Rough figures, taken from calculations and perturbed at random

Crystal, Space group, Case, Functional, Result
bixbyite In2O3, -, Si substituting In and migrating via a In vacancy [-2], approximate r2SCAN, migration barrier (in all three dimensions) 1.76 eV
AlAs, F-43m, "fluorine migration by the interstitial mechanism, zinc-blende, charge -1", approximate HSE06, energy barrier for diffusion (excluding formation) (in all three dimensions) 1.32 eV